ML-r2SCAN with HSE06's shift predicts that a-(La₂O₃)₀.₄₉₁(Na₂O)₀.₂₃₃(HfO₂)₀.₂₂₄(SrO)₀.₀₅₂ (remark: a learned potential made the glass; this method failed a lab check) has a predicted Tauc band gap of 4.78 eV. ML-HSE06 gives a-Si₀.₈₁Al₀.₁₆Ta₀.₀₃O₀.₉₇N₀.₆₅ (remark: a learned potential made the glass) a predicted band gap including tail states of 4.18 eV. ML-r²SCAN predicts that Er on AlGaN2(0001) has a γ_int of -2.28 J m⁻². ML-r2SCAN+U gives FeSb₂Cl₄F₄ (P4/n, #85) a hole effective mass mp* of 28.7 m_e. ML-r2SCAN+rVV10 gives Y₈Mg₂AlGaCl₁₆ (C2/m, #12) a conduction-band effective mass of 1.58 m_e. an ML model of the study of a defect (r2SCAN, against HSE06's band edges) predicts that Mg at an interstitial site in Cd₃ZnTe₄ (I-42m, #121) (remark: further charges may be stable) has a defect formation energy for a midgap Fermi level, minimized over the allowed atomic chemical potentials of 1.07 eV. ML-r2SCAN+rVV10 predicts that amorphous Sb74Ge9Te17 (remark: a learned potential made the glass) has a dens. of 6.06 g/cm3. ML-r2SCAN+rVV10 predicts that HfGaHg₂P₂F₂₁ (P2₁, #4) (remark: without LO-TO splitting) has a highest phonon wavenumber at q = 0 (without LO–TO splitting) of 912 cm⁻¹. ML-r²SCAN gives HgCdBe₂Te₄ (I-4, #82) (temperature: 300) a κL (avg., isotopically pure, 300 K, r2SCAN-BTE) of 2.90 W/(m·K). ML-HSE06, on the structure from r2SCAN predicts that MgMn2SnO6 (Cmce) has a clamped-ion dielectric permittivity ε(∞) of 4.49. ML-r2SCAN+rVV10 predicts that Sr₂PdGe (R3m, #160) has a predicted electronic band gap of 0.00 eV. ML-r²SCAN gives the (110) surface plane of V₂ZnSi₃ (P1, #1) a γ_surf of 1.79 J m⁻². ML-r2SCAN+rVV10 on a learned potential's paths predicts that O vacancy hopping in Bi₂₄C₁₃O₇ (C2/m, #12) (path: the easiest) has a migration barrier of 1.85 eV. ML-r2SCAN+U predicts that Nd₄O₅Se (P-3m1, #164) has an incompressibility of 120 GPa. ML-r2SCAN and r2SCAN+rVV10 gives KRb₃Li₄Se₄ (P4/nmm, #129) a static k value of 8.0. ML-r2SCAN with HSE06 band edges predicts that a substitutional Li impurity at the Cd site in Ca₃Sc₄Cd₃Se₆S₆ (Pna2₁, #33) (remark: further charges may be stable) has a (0/-1) level relative to the valence band maximum of 0.12 eV.